Output of a DFT surrogate for possibly hypothetical materials (not first-principles results).

[ML-r²SCAN] ScMnZn (space group Cmcm), manganese–zinc anti-site defect pair, charge: 0: energy cost of swapping two nearby atoms = 0.25 eV
[ML-r²SCAN] TeSc2O (space group Cmmm), scandium–tellurium anti-site defect pair, charge: 0: energy cost of swapping two nearby atoms = 4.80 eV
[ML-r²SCAN] SrMg3Sn8O20 (space group P-1), magnesium–tin anti-site defect pair, charge: 0: energy cost of swapping two nearby atoms = 0.52 eV
[ML-r²SCAN] Mo3Sn (space group Pm-3n), tin–molybdenum anti-site defect pair, charge: 0: energy cost of swapping two nearby atoms = 2.52 eV
[ML-r2SCAN+rVV10] YBi3Te6 (space group R-3m), Bi and Y on each other's sites, charge: 0: energy cost of swapping two nearby atoms = 0.00 eV
[ML-r²SCAN] ZrTeS (space group P4/nmm), tellurium–zirconium anti-site defect pair, charge: 0: energy cost of swapping two nearby atoms = 5.20 eV
[ML-r²SCAN] Hf3Co4As4 (space group Pm), Co and As on each other's sites, charge: 0: energy cost of swapping two nearby atoms = 2.68 eV
[ML-r²SCAN] Y2AlAg2 (space group P4/mbm), Y and Al on each other's sites, charge: 0: energy cost of swapping two nearby atoms = 1.46 eV
[ML-r²SCAN] V6CS2 (space group C2/m), C and S on each other's sites, charge: 0: energy cost of swapping two nearby atoms = 2.31 eV
[ML-r²SCAN] Rh3Ni (space group Fm-3m), nickel–rhodium anti-site defect pair, charge: 0: energy cost of swapping two nearby atoms = -0.08 eV
[ML-r2SCAN+U] Ra2SiO4 (space group P-3m1), radium–silicon anti-site defect pair, charge: 0: energy cost of swapping two nearby atoms = 6.40 eV
[ML-r²SCAN] ZrSc3Ga2SbIr (space group P2), iridium–antimony anti-site defect pair, charge: 0: energy cost of swapping two nearby atoms = 1.45 eV
[ML-r²SCAN] Ti2Ni (space group I4/mcm), Ni and Ti on each other's sites, charge: 0: energy cost of swapping two nearby atoms = 1.27 eV
[ML-r²SCAN] Hf4InC2Se (space group P-6m2), Hf and C on each other's sites, charge: 0: energy cost of swapping two nearby atoms = 9.08 eV
[ML-r²SCAN] Cu5InSi (space group P4/mmm), indium–copper anti-site defect pair, charge: 0: energy cost of swapping two nearby atoms = 0.79 eV
[ML-r²SCAN] Hf2Pd (space group I4/mmm), palladium–hafnium anti-site defect pair, charge: 0: energy cost of swapping two nearby atoms = 2.39 eV
[ML-r²SCAN] ordered Ga0.75In0.25As (space group P-43m), indium–gallium anti-site defect pair, charge: 0: energy cost of swapping two nearby atoms = -0.08 eV
[ML-r2SCAN+U] MnSiO3 (space group C2/c), manganese–silicon anti-site defect pair, charge: 0: energy cost of swapping two nearby atoms = 2.28 eV
[ML-r²SCAN] V14Si19 (space group R-3c), vanadium–silicon anti-site defect pair, charge: 0: energy cost of swapping two nearby atoms = 2.54 eV
[ML-r²SCAN] LaTiGe (space group I4/mmm), La and Ti on each other's sites, charge: 0: energy cost of swapping two nearby atoms = 2.34 eV
[ML-r²SCAN] Ca10Al2N3Cl3F16 (space group Cm), chlorine–nitrogen anti-site defect pair, charge: 0: energy cost of swapping two nearby atoms = 2.91 eV
[ML-r2SCAN+rVV10] In3TaS4 (space group I-43m), S and Ta on each other's sites, charge: 0: energy cost of swapping two nearby atoms = 5.42 eV
[ML-r²SCAN] Hf3GeC2 (space group P63/mmc), germanium–hafnium anti-site defect pair, charge: 0: energy cost of swapping two nearby atoms = 5.80 eV
[ML-r²SCAN] MgZn2O3 (space group Cc), magnesium–zinc anti-site defect pair, charge: 0: energy cost of swapping two nearby atoms = 0.04 eV